Surrogate-model predictions

surrogate HSE06 gives interstitially diffusing H, q = -1 in In2O3 (bixbyite) a migration energy of 1.31 eV.
ML-estimated HSE06 gives migration of interstitial phosphorus in SiC (P63mc) (4H, charge +1) a migration barrier of 1.64 eV.
ML-estimated HSE06 predicts that Zr at a site normally held by Hf immediately neighbouring Fe at an interstitial site in HfO2 (Pca21) has a binding energy (positive if they attract) (Zr_Hf(0) + Fe_i(+1) → Zr_Hf–Fe_i(+1)) of 0.01 eV.
estimated HSE06 gives an extra, interstitial C atom beside Ge replacing a Ga atom in wurtzite GaN a defect-pair binding energy for Ge_Ga(+1) + C_i(-1) → Ge_Ga–C_i(0) of 0.79 eV.
ML-predicted HSE06 gives a Na_i interstitial beside Nb at a Ga site in zinc-blende GaP (F-43m) a binding energy (attraction positive) for Nb_Ga(-1) + Na_i(+1) → Nb_Ga–Na_i(0) of 0.62 eV.
ML-predicted HSE06 predicts that the Ag_Si-Te_Si complex in c-Si has an energy released by the reaction Ag_Si(0) + Te_Si(+1) → Ag_Si–Te_Si(+1) of 1.68 eV.
ML-HSE06 gives an In_Zn substitution beside B at a Zn site in wurtzite ZnO a binding energy (positive if they attract) (between neutral defects) of -0.36 eV.
surrogate HSE06 predicts that Cl occupying one Ge site in the first coordination shell of Ni at an interstitial site in diamond-cubic Ge (remark: shallow levels aren't counted) has a thermodynamic charge transition level (0/-1) from the valence band of 0.64 eV.
ML-predicted HSE06 predicts that a nearest-neighbor pair of magnesium substituting for gallium and a Ba_Ga substitution in zinc-blende GaAs (F-43m) has a binding energy at E_F = mid-gap of -0.18 eV.
ML-r2SCAN gives interstitial Ag in charge state 0 in GeO2 (P3121) (α-quartz) an activation energy for migration of 0.16 eV.
ML-predicted HSE06 gives a complex of F at an O site and Na at a Hf site in Hf0.5Zr0.5O2 in hafnia's polar orthorhombic form, with Hf and Zr in alternate (001) planes a neutral-state association energy of 5.12 eV.
ML-HSE06 gives Y occupying one Zr site and the Fe_i defect side by side in monoclinic ZrO2 a binding energy (attraction positive) for Y_Zr(-1) + Fe_i(+1) → Y_Zr–Fe_i(0) of 0.38 eV.
ML-HSE06 predicts that S occupying one O site directly beside an extra Co atom between lattice sites in rock-salt MgO (remark: shallow levels aren't counted) has a distance of the +2/+1 level below the conduction band of 3.48 eV.
ML-predicted r2SCAN predicts that C_O–V_O pair with charge +2 in Al2O3 (corundum) has a migration barrier of 2.69 eV.
ML-r2SCAN predicts that the Nb interstitial [+1] in zinc-blende InP has a migration barrier of 1.27 eV.
ML-HSE06 predicts that the P_Ge-S_Ge complex in zinc-blende SiGe (an ordered alloy) has a binding energy of the complex formed via P_Ge(+1) + S_Ge(0) → P_Ge–S_Ge(+1) of 0.4 eV.
ML-predicted HSE06 gives Si(i) in the +2 charge state in AlN (wurtzite) an energy barrier for diffusion (excluding formation) of 1.39 eV.
ML-HSE06 predicts that Sc on the Mo site next to Sc in place of one Mo atom in 2H-MoS2 (P63/mmc) (remark: shallow levels aren't counted) has an energy of the -2/-3 transition above the valence band top of 1.04 eV.